Estimates for ideal, clean interfaces

| crystal | functional | remark | work of separation [J m-2] |
|---|---|---|---|
| Pnma Ni2Ge(100) on Im-3m Ir3Ge7(110) | surrogate r2SCAN+rVV10 | - | 2.34 |
| film of rhombohedral CuInO2(11-20) on cubic GaN(110) | surrogate r2SCAN+rVV10 | - | 1.4 |
| Fm-3m Mg2Sn(111) on Pnma Sr2Ge(010) | surrogate r2SCAN+rVV10 | - | 1.18 |
| I4/mmm HfH2(112) on P-43m Cu3TaTe4(110) | surrogate r2SCAN+rVV10 | this method failed a lab check: work of separation | 1.02 |
| film of orthorhombic TaNi3(010) on monoclinic LaNbO4(22-1) | surrogate r2SCAN+rVV10 | this method failed a lab check: work of separation | 1.74 |
| film of orthorhombic CrB(010) on tetragonal Y2Ge2O7(001) | surrogate r2SCAN+rVV10 | this method failed a lab check: work of separation | 1.73 |
| film of cubic NdHg(111) on tetragonal WSi2(001) | surrogate r2SCAN+rVV10 | - | 2.55 |
| film of rhombohedral Ti5Al2C3(0001) on cubic LaPb3(111) | surrogate r2SCAN+rVV10 | - | 2.7 |